# A fitted model's guesses for known or invented materials

| formula | symmetry | case | method | IP [eV] |
|---|---|---|---|---|
| Bi2ZnCs4(001) surface | C2221, no. 20 | from the bulk band edges | ML-r²SCAN+rVV10 | 2.1 |
| anhydrous calcium sulfate(001) surface | P-1, no. 2 | from the bulk band edges | ML-r²SCAN+rVV10 | 8.0 |
| Cr2SrNa2O8(210) surface | P4/m, no. 83 | from the bulk band edges | ML-HSE | 8.4 |
| VNa3OS3(010) surface | Cmc21, no. 36 | from the bulk band edges | ML-r²SCAN | 5.5 |